1. Pnnm CuSe2(101) on Pnma Ca2Si(001): ML-r2SCAN+rVV10 with HSE06 band edges (remark: this method failed a lab check) electron Schottky barrier 0.66 eV
2. Tl3CrTi2S6 (C2/m, No. 12): ML-r2SCAN predicted E_g 0.00 eV